Calculated results with some random noise added

HfZrO4 in Pc, N substituting for O paired with substitutional N on the O site at nearest-neighbour distance, an ordered alloy | approximate HSE06 | binding energy in the neutral charge state: 1.94 eV
beta-Ga2O3, complex of In on the Ga site and a Ga vacancy | approximate HSE06 (remark: In_Ga–v_Ga can rearrange into a lower defect; v_Ga can rearrange into a lower defect) | binding energy (attraction positive) for In_Ga(0) + v_Ga(0) → In_Ga–v_Ga(0): 0.37 eV
α-Al2O3, Y on the Al sublattice and Mg substituting for Al side by side | approximate HSE06 | binding energy (positive if they attract) (between neutral defects): 0.43 eV
diamond cubic Si in Fd-3m, substitutional Au on the Si site directly beside an interstitial Na atom | approximate HSE06 | binding energy (Fermi level at the valence band's top): 0.04 eV